Surrogate-model predictions for real and hypothetical materials.

According to ML-r2SCAN with HSE06 band edges, the InAlAs2 (110)/Ni3Si interface (remark: this method failed a lab check) has a ΦBn of 0.45 eV.